# Surrogate-model predictions for materials that may not exist

At the ML-r2SCAN+rVV10 level, the (111) surface of cubic ordered Ba<sub>2.25</sub>Ca<sub>0.75</sub>N<sub>2</sub> in Ia-3 shows an ionization potential (IP) of 1.8 eV.
According to ML-r2SCAN, tetragonal Ru<sub>2</sub>Cu<sub>2</sub>O<sub>5</sub> in P4/mmm has an estimated band gap E<sub>g</sub> of 0.0 eV.